{"formula": "CuIn₃Si₂", "sg": "Cm", "xc": "ML-r²SCAN", "resistivity at 300 K [μΩ cm]": 26}
{"formula": "Ba₂Cu", "sg": "I4/mmm", "xc": "ML-r²SCAN", "resistivity at 300 K [μΩ cm]": 40}
{"formula": "Pt₄Bi₃Sb₅", "sg": "Pm", "xc": "ML-r²SCAN", "resistivity at 300 K [μΩ cm]": 27}
{"formula": "Sn₃Se₅", "sg": "P-3m1", "xc": "ML-GGA-PBEsol", "resistivity at 300 K [μΩ cm]": 83}
{"formula": "Ti3Sn2B4", "sg": "P-3m1", "xc": "ML-PBEsol+SOC", "resistivity at 300 K [μΩ cm]": 18}
{"formula": "Li₂PbSnBi₆", "sg": "R3m", "xc": "ML-r²SCAN", "resistivity at 300 K [μΩ cm]": 86}
{"formula": "neodymium tritelluride", "sg": "Cmcm", "xc": "ML-PBEsol+SOC", "resistivity at 300 K [μΩ cm]": 23}
{"formula": "Ca₃Ga₃Si", "sg": "C2/m", "xc": "ML-r²SCAN", "resistivity at 300 K [μΩ cm]": 57}
{"formula": "TiNb₂Si₆", "sg": "C222", "xc": "ML-r²SCAN", "resistivity at 300 K [μΩ cm]": 19}
{"formula": "TiAg3SnTe2S", "sg": "P4/nmm", "xc": "ML-PBEsol+SOC", "resistivity at 300 K [μΩ cm]": 65}
{"formula": "Zr₃Ta₂Ga₃", "sg": "P6₃/mcm", "xc": "ML-r²SCAN", "resistivity at 300 K [μΩ cm]": 52}
{"formula": "RhAuSn", "sg": "Pnma", "xc": "ML-r²SCAN", "resistivity at 300 K [μΩ cm]": 23}
{"formula": "CaCoGa₆", "sg": "P4/mmm", "xc": "ML-GGA-PBEsol", "resistivity at 300 K [μΩ cm]": 16}
{"formula": "Sb₂SiSe₄", "sg": "R-3m", "xc": "ML-r²SCAN", "resistivity at 300 K [μΩ cm]": 106}
{"formula": "Y₃V₄Co₃Si₄GeC₂", "sg": "P1", "xc": "ML-r²SCAN", "resistivity at 300 K [μΩ cm]": 111}
{"formula": "Hf₅Mg₇Cu₂₈Ni₇Sn₂", "sg": "P-6m2", "xc": "ML-r²SCAN", "resistivity at 300 K [μΩ cm]": 28}